Estimates, from a fitted model

# ML-estimated longitudinal speed of sound [km s⁻¹]; ML-estimated melting temperature [kelvins]; ML-estimated thermal conductivity [W/(cm K)]; ML-estimated Debye temperature [K]; ML-estimated bulk modulus [GPa]
Rb3InN2 = 3.26 840 0.0178 180 30
ScSn2Cl7 = 3.14 570 0.0075 186 22
Pt3Au5 = 3.56 1500 1.45 200 220
DySbPt = 4.10 2000 0.0316 254 120
BaCuSb = 3.91 1300 0.0258 250 49
P63mc B0.0037SiC1.017Se0.0112 = 11.9 2600 1.77 1068 210
Al3Si = 6.7 850 0.96 433 79
NF5 = 2.56 110 0.0150 170 5.7
Ti2AlC0.68N0.32 = 8.7 2300 0.296 707 150
Co0.04Re0.96 = 5.2 3200 0.390 406 370
ZrFeW = 4.89 2100 0.154 316 190
Na1.18Ca0.09Al0.82Si2.91O8 = 6.5 1400 0.0219 540 60
Mg2Ge0.0316Si0.7584Sn0.2Sb0.01 = 6.8 1300 0.0358 502 52
GdAu2Sn2 = 3.24 1300 0.210 175 80
Ni4Sb5.6Si6.4 = 5.2 1000 0.267 332 100
Er3HfGe12IrRh19 = 5.1 1800 0.091 332 190